Learned estimates of DFT results for known or invented materials (not calculations)

| Compound | Symmetry | Case | Functional | Median relaxation time of heat-carrying phonons [ps] |
|---|---|---|---|---|
| Li3AsO4 | P63 | at 300 K | ML-r²SCAN | 15.6 |
| Gd2MgCrO6 | P-1 | at 300 K | ML-r2SCAN+U | 12.6 |
| Mg3BiCr8S16 (magnesium bismuth chromium sulfide) | R3m | evaluated at temperature T = 300 K | ML-r²SCAN | 27.3 |
| CaYAgO3 | P21/m | at 300 K | ML-r²SCAN | 10.6 |
| CaTaF7 | P21/m | at 300 K | ML-r²SCAN | 1.28 |
| Ag2GaBO4 | I-4 | evaluated at temperature T = 300 K | ML-r²SCAN | 2.55 |
| Pr2Ru2O7 | Fd-3m | at 300 K | ML-r²SCAN | 19.0 |
| SrCuSbS3 | P2_1/m | evaluated at temperature T = 300 K | ML-r²SCAN | 5.9 |
| Zn2Si2GePN7 | P4mm | evaluated at temperature T = 300 K | ML-r²SCAN | 63 |
| Rb2TiO3 (rubidium titanium oxide) | Cmcm | evaluated at temperature T = 300 K | ML-r²SCAN | 1.07 |
| CaSn5Te6 (calcium tin telluride) | C2/m | evaluated at temperature T = 300 K | ML-r2SCAN+rVV10 | 3.70 |
| CaCoAg3WSe2S4 | P-1 | evaluated at temperature T = 300 K | ML-r²SCAN | 3.60 |
| Cs12In8As9P3 | Pna2_1 | evaluated at temperature T = 300 K | ML-r2SCAN+rVV10 | 10.4 |
| CdAsO3F | P-1 | at 300 K | ML-r²SCAN | 6.3 |
| Rb2Sc7IrO14 (rubidium scandium iridium oxide) | P2_1/c | evaluated at temperature T = 300 K | ML-r²SCAN | 7.6 |
| RbAsO3 | P-1 | evaluated at temperature T = 300 K | ML-r²SCAN | 2.66 |